Estimated by a model fitted to DFT

monoclinic HfO2 [P21/c], nearest-neighbor pair of a Li atom at an interstitial site and Ta substituting for Hf by surrogate HSE06 (remark: shallow levels aren't counted) -> ε(+1/0) referenced to the valence band edge 4.78 eV
4H-SiC [P63mc], nearest-neighbour pair of Be on the Si sublattice and the In_C substitutional defect by ML-HSE06 -> binding energy in the neutral charge state 3.75 eV
θ-Al2O3 [C2/m], complex of a strontium atom occupying an aluminum site and a lithium atom at an interstitial site by surrogate HSE06 -> binding energy (positive if they attract) (Sr_Al(-1) + Li_i(+1) → Sr_Al–Li_i(0)) 0.79 eV
diamond, aluminum at a carbon site paired with an Au_C substitution by surrogate HSE06 (remark: shallow levels aren't counted) -> -1/-2 level, VBM-referenced 3.3 eV